Estimates, from a fitted model

> what's the room-temperature ML-estimated volume per atom of ZrZnF6?
15.20 Å³
For the model, ZnB2S4 gets an ML-estimated mean atomic volume of 15.82 Å^3.